Estimates for ideal, clean interfaces

surrogate r2SCAN+rVV10 predicts that Pm-3n Mo3Si(100) on P6/mmm LaZn5(11-21) has a work of separation of 3.81 J/m².

surrogate r2SCAN+rVV10 predicts that P-6m2 WN(10-10) on Fm-3m LaBi(100) has a work of separation of 1.43 J/m².

surrogate r2SCAN+rVV10 predicts that Pm-3m NiAl(110) on Fm-3m PrH2(111) has a work of separation of 1.68 J/m².

surrogate r2SCAN+rVV10 predicts that Im-3m W(111) on Fm-3m Al(111) has a work of separation of 4.28 J/m².

surrogate r2SCAN+rVV10 predicts that Re (0001) grown on NaCl (100) (remark: this method failed a lab check: work of separation) has a work of separation of 0.37 J/m².

surrogate r2SCAN+rVV10 gives CoSi2 (111) grown on Sb (01-15) a work of separation of 1.22 J/m².

surrogate r2SCAN+rVV10 gives Bi2TeO5 (100) grown on SnF4 (001) a work of separation of 0.26 J/m².

surrogate r2SCAN+rVV10 predicts that BaO (100) grown on LiC (101) has a work of separation of 0.83 J/m².

surrogate r2SCAN+rVV10 predicts that Ba3SnO (111) grown on MoP (0001) has a work of separation of 2.22 J/m².

surrogate r2SCAN+rVV10 gives GeSe (100) grown on MgSb2O6 (100) a work of separation of 0.41 J/m².

surrogate r2SCAN+rVV10 gives CuZn(110) on Mo2C(101) (ζ-Fe2N structure) (remark: this method has passed no lab check, and failed one on pairs that react) a work of separation of 3 J/m².

surrogate r2SCAN+rVV10 gives Pd3Te2 (021) grown on CdF2 (111) (remark: this method failed a lab check: work of separation) a work of separation of 0.59 J/m².

surrogate r2SCAN+rVV10 predicts that ScSb (100) grown on Nd2O2Se (0001) (remark: this method failed a lab check: work of separation) has a work of separation of 0.76 J/m².

surrogate r2SCAN+rVV10 predicts that NbGa3 (001) grown on RbLaO2 (10-14) (remark: this method failed a lab check: work of separation) has a work of separation of 0.92 J/m².

surrogate r2SCAN+rVV10 gives MoSi2 (110) grown on PtAl (111) a work of separation of 3.39 J/m².

surrogate r2SCAN+rVV10 predicts that P2/c MgWO4(110) on F-43m LiAlSi(110) has a work of separation of 0.84 J/m².

surrogate r2SCAN+rVV10 predicts that P-6m2 WC(10-10) on P3121 GeO2(10-11) (remark: this method failed a lab check: work of separation) has a work of separation of 1.78 J/m².

surrogate r2SCAN+rVV10 gives MoB (001) grown on K3Bi (10-11) (remark: this method failed a lab check: work of separation) a work of separation of 0.93 J/m².

surrogate r2SCAN+rVV10 predicts that Pnnm NiSb2(101) on Cmcm CsCuO(010) (remark: this method failed a lab check: work of separation) has a work of separation of 0.49 J/m².

surrogate r2SCAN+rVV10 predicts that the Rh (001)–NiSi2 (110) interface (remark: this method has passed no lab check, and failed one on pairs that react) has a work of separation of 4.71 J/m².

surrogate r2SCAN+rVV10 gives ScSb (100) grown on Ni3Se2 (01-12) a work of separation of 0.66 J/m².

surrogate r2SCAN+rVV10 gives HfC (100) grown on Ba2SnO4 (001) (remark: this method failed a lab check: work of separation) a work of separation of 0.64 J/m².

surrogate r2SCAN+rVV10 gives the Pd (001)–LaInO3 (001) interface (remark: this method failed a lab check: a work of adhesion's change between two substrates) a work of separation of 1.68 J/m².

surrogate r2SCAN+rVV10 predicts that the CuAu (101)–CeO2 (111) interface (remark: this method failed a lab check: a work of adhesion's change between two substrates) has a work of separation of 1.03 J/m².